Predictions of a model fitted to DFT for materials that may not exist (not first-principles results)

Formula & Symmetry & Case & Method & Remark & Trap depth E$_c$ − E$_t$ (0/-) [eV] \\
\hline
HgCdTe2 & P3m1 & Li on Cd's site & ML-r2SCAN+rVV10 with HSE06 band edges & further charges may be stable & 0.59 \\
SbCuTeSe & P2$_1$/c & $\mathrm{V_{Cu}}$ & ML-r2SCAN with HSE06 band edges & further charges may be stable & 0.85 \\
AgYO$_2$ & P6$_3$/mmc & $\mathrm{O_{i}}$ & ML-HSE06 & further charges may be stable & 2.17 \\
BaCu$_2$GeS$_4$ & P3$_1$21 & $\mathrm{N_{S}}$ & ML-HSE06 & further charges may be stable & 1.69 \\
GeSi$_2$As$_3$ & C2/m & $\mathrm{S_{As}}$ & ML-DD-RSH-CAM & further charges may be stable & 0.08 \\
Mg$_9$In$_6$Te$_3$W$_4$Se$_{20}$ & P1 & $\mathrm{P_{Te}}$ & ML-HSE06 & further charges may be stable & 1.01 \\
Sr$_2$CuO$_2$I & R$\bar{3}$m & $\mathrm{Sr_{Cu}}$ & ML-r2SCAN with HSE06 band edges & further charges may be stable & 0.33 \\
K$_2$MgGeS$_4$ & I$\bar{4}$ & $\mathrm{Al_{Ge}}$ & ML-r2SCAN with HSE06 band edges & further charges may be stable & 2.93 \\
Ho5Te5Au5Se2S3 & P1 & interstitial S & ML-HSE06 & further charges may be stable; 4f levels left out & 0.53 \\
KTlO$_2$ & R$\bar{3}$m & $\mathrm{Cl_{O}}$ & ML-r2SCAN with HSE06 band edges & further charges may be stable & 0.01 \\
aluminum nitride & P6$_3$mc & $\mathrm{N_{i}}$ & ML-r2SCAN with HSE06 band edges & further charges may be stable & 2.60 \\
gallium(III) sulfide & Cc & $\mathrm{Ti_{Ga}}$ & ML-r2SCAN with HSE06 band edges & further charges may be stable & 0.44 \\